Machine-learning estimates for real and hypothetical materials (not calculations)

At the ML-r2SCAN+rVV10 level, a neutral Ag vacancy in Ag2GaBS4 in I-4 (Ag-rich) shows a formation enthalpy of 0.76 eV.